Compound & Theory & Unrelaxed work of separation [J/m²] \\
\hline
TiS$_2$–1L SnSe interface & ML-r2SCAN+rVV10 & 0.41 \\
monolayer GaS on Pd(100) & ML-r2SCAN+rVV10 & 1.33 \\
Ti$_2$CCl$_2$–1L MoSe$_2$ interface & ML-r2SCAN+rVV10 & 0.29 \\
RhTe$_2$–1L WSSe (S side down) interface & ML-r2SCAN+rVV10 & 0.31 \\
Ca$_2$N–1L SnS$_2$ interface & ML-r2SCAN+rVV10 & 2.87 \\
ZrTe$_2$–1L BiOCl interface & ML-r2SCAN+rVV10 & 0.21 \\
HfSiS–1L GeSe interface & ML-r2SCAN+rVV10 & 0.36 \\
monolayer ZrNCl on VN(100) & ML-r2SCAN+rVV10 & 0.54 \\
Pt(110)–1L ZrS$_3$ interface & ML-r2SCAN+rVV10 & 2.29 \\
Al(110)–1L WSSe (Se side down) interface & ML-r2SCAN+rVV10 & 0.48 \\
monolayer PbI2 on AuAl2(111) & ML-r2SCAN+rVV10 & 0.26 \\
monolayer ZrSe2 on IrTe2 & ML-r2SCAN+rVV10 & 0.30 \\
Zn(0001)–1L WSe$_2$ interface & ML-r2SCAN+rVV10 & 0.43 \\
Pd(110)–1L BiOBr interface & ML-r2SCAN+rVV10 & 0.84 \\
monolayer WSi2N4 on Cu(111) & ML-r2SCAN+rVV10 & 0.45 \\
monolayer α-In2Se3 (octahedral In down) on RuO2(110) & ML-r2SCAN+rVV10 & 0.48 \\
monolayer WSi2N4 on Rh(111) & ML-r2SCAN+rVV10 & 0.54 \\
VS$_2$–1L GaS interface & ML-r2SCAN+rVV10 & 0.26 \\
Ru(0001)–1L MoS$_2$ interface & ML-r2SCAN+rVV10 & 1.71 \\
ZrSiSe–1L GaTe interface & ML-r2SCAN+rVV10 & 0.28 \\
Ni(100)–1L WSi$_2$N$_4$ interface & ML-r2SCAN+rVV10 & 0.78 \\
monolayer h-BN on Ag(100) & ML-r2SCAN+rVV10 & 0.39 \\
NbC(100)–1L MoSe$_2$ interface & ML-r2SCAN+rVV10 & 0.67 \\
Cu(110)–1L InSe interface & ML-r2SCAN+rVV10 & 0.86 \\